compound; symmetry; system; functional; remark; E_vac − E_VBM [eV]
trigonal TmCuTe2(0001); P3m1; from the bulk band edges; ML-HSE06; 4f levels left out; 5.00
rhombohedral GaLuO3(10-14); R-3c; from the bulk band edges; ML-HSE06; -; 7.96
monoclinic Bi2CoPdO6(1 0 -1); P21/c; from the bulk band edges; ML-r2SCAN+U+rVV10; -; 5.31
triclinic Sr3Tm2Cu2Pb4S11(1 2 1); P-1; from the bulk band edges; ML-r²SCAN; 4f levels left out; 4.50
trigonal Sr3Al3NbHf2O14(10-10); P321; from the bulk band edges; ML-HSE06; -; 7.77
trigonal RbLiSiF6(11-21); P312; from the bulk band edges; ML-r²SCAN; -; 9.28
orthorhombic Zn2MgF6(1 1 0); Immm; from the bulk band edges; ML-HSE06; -; 10.20
tetragonal NaAcTiO4(0 0 1); P4/nmm; from the bulk band edges; ML-r²SCAN; -; 4.80
rhombohedral KCuH3(10-14); R-3m; from the bulk band edges; ML-r²SCAN; -; 4.16
trigonal CaAg2S2(0001); P-3m1; from the bulk band edges; ML-HSE06; -; 5.42
orthorhombic LiAsO3(1 0 0); Pna21; from the bulk band edges; ML-r²SCAN; -; 8.30
orthorhombic Ba2CeInS5(0 1 1); Cmc21; from the bulk band edges; ML-HSE06; -; 4.90
triclinic GaAsSeS3(0 2 1); P1; from the bulk band edges; ML-HSE06; -; 6.72
monoclinic Ca2Co(BO3)2(1 0 -1); C2/m; from the bulk band edges; ML-r2SCAN+U; -; 5.24
monoclinic Tl2O2Pt(1 1 -1); C2/c; from the bulk band edges; ML-HSE06; -; 4.60
Gd2Si2O7; P-1; (01-1) surface, from the bulk band edges; ML-HSE06; -; 8.20